Task: estimate the ML-r2SCAN+rVV10 result for FrCs2KRb4Cl8 (P-1).
Answer: m_h 5.9 m₀

Q: What does an ML model of the study of a defect (r2SCAN+rVV10, against HSE06's band edges, with one trapped carrier's self-interaction removed) give for a sodium interstitial (Na_i) in Cl9 N1 W2 (P21/c) (remark: further charges may be stable)?
A: The mid-gap defect formation energy in the most favourable chemical-potential limit is -0.56 eV.

Task: estimate the ML model of a dielectric-dependent hybrid with spin–orbit coupling result for β-Al0.5In0.25Ga1.25O3/β-Al1.25In0.25Ga0.5O3, (−201) orientation, at the in-plane lattice constant of β-Al0.5Ga1.5O3 (remark: this method failed a lab check).
Answer: E_c(β-Al1.25In0.25Ga0.5O3) - E_c(β-Al0.5In0.25Ga1.25O3) 0.51 eV

Task: estimate the ML-r2SCAN result for the yttrium aluminum silicide YAlSi (Cmcm).
Answer: intrinsic resistivity at 300 K 15.8 μΩ·cm